Machine-learning estimates, not calculations

zinc-blende GaSb, Ca_Ga substitutional defect with Sr substituting for Ga as its nearest neighbour by ML-estimated HSE06 -> binding energy when E_F lies at mid-gap -0.27 eV
sinoite (Si2N2O), Ga on N's site next to interstitial Be by surrogate HSE06 (remark: shallow levels aren't counted) -> energy of the +2/+1 transition above the valence band top 1.89 eV
alpha-SnO (space group P4/nmm), first-neighbour pair formed by an interstitial K atom and substitutional Nb on the Sn site by ML-predicted HSE06 -> binding energy with pair and constituents neutral -0.17 eV
monoclinic HfO2, nearest-neighbor pair of a Ta atom occupying a Hf site and Nb on the Hf site by surrogate HSE06 -> energy released by the reaction Nb_Hf(0) + Ta_Hf(+1) → Nb_Hf–Ta_Hf(+1) 0.06 eV
4H-SiC, P_C substitution next to a Ni_i interstitial by estimated HSE06 (remark: shallow levels aren't counted) -> location of ε(+2/+1) above the valence band edge 0.53 eV
diamond, Sn on the C sublattice in the first coordination shell of substitutional Ru on the C site by estimated HSE06 -> binding energy (positive if they attract) (Ru_C(+1) + Sn_C(0) → Ru_C–Sn_C(+1)) -0.06 eV
wurtzite AlN (space group P63mc), complex of Li replacing an Al atom and a K atom at an interstitial site by surrogate HSE06 -> neutral complex dissociation energy 5.9 eV
Sc2O3 (space group Ia-3), S interstitial in charge state 0, bixbyite by estimated r2SCAN -> migration barrier 1.37 eV
silicon, Cr interstitial next to interstitial Li by ML-estimated HSE06 -> fixed-charge binding energy (q = +2) -0.17 eV
hexagonal BN, Mg on B's site next to interstitial Cr by ML-HSE06 -> fixed-charge binding energy (q = +2) 1.93 eV
cubic InP (space group F-43m), 1NN complex of the Be_i defect with La at a site normally held by In by ML-predicted HSE06 -> binding energy (positive if they attract) (between neutral defects) 0.21 eV
Ga2O3 (space group C2/m), mobile interstitial Pt in charge state +4, β-phase by surrogate r2SCAN -> migration barrier 1.71 eV
zinc-blende GaP, interstitial Co with charge +1 by ML-r2SCAN -> migration barrier 0.7 eV
monoclinic ZrO2, nearest-neighbour pair of Ag at a site normally held by Zr and Ga on the Zr sublattice by ML-predicted HSE06 (remark: shallow levels aren't counted) -> +1/0 level below the conduction band minimum 4.76 eV
fluorite CeO2, V_O vacancy next to a C_i interstitial by estimated HSE06 -> binding energy of the -1 complex 1.63 eV
hexagonal GaN, complex of B in place of one Ga atom and Mo at a Ga site by ML-predicted HSE06 -> complex binding energy for total charge +3 0.25 eV
α-Al2O3 (space group R-3c), Si_Al substitution next to a copper interstitial by ML-estimated HSE06 -> complex binding energy with E_F at the conduction band's bottom 1.58 eV
β-Si3N4 (space group P63/m), nearest-neighbour configuration of the H_i defect and Te on the N sublattice by ML-estimated HSE06 (remark: shallow levels aren't counted) -> energy of the 0/-2 transition above the valence band top 5.36 eV
bixbyite Y2O3, Cl_O–V_O pair with charge +1 by estimated r2SCAN -> kinetic barrier to long-range diffusion 2.76 eV
GeO2, vacancy-mediated Te_O (V_O partner) with charge +2, α-quartz by ML-estimated r2SCAN -> migration barrier 3.09 eV
CaF2 (space group Fm-3m), 0 state of Cu on interstitial sites, fluorite-type by ML-estimated HSE06 -> migration barrier 1.13 eV
hexagonal La2O3, Mg on La's site next to interstitial N by surrogate HSE06 (remark: shallow levels aren't counted) -> charge transition level (+4/+2) below the conduction band minimum 4.28 eV
α-quartz SiO2, Y atom occupying a Si site next to interstitial O by estimated HSE06 (remark: shallow levels aren't counted) -> E(0/-1) − E_VBM 2.98 eV
tetragonal SrTiO3, first-neighbour pair formed by the Zr-on-Ti substitution and Ta substituting for Sr by ML-predicted HSE06 -> binding energy in the neutral charge state -0.01 eV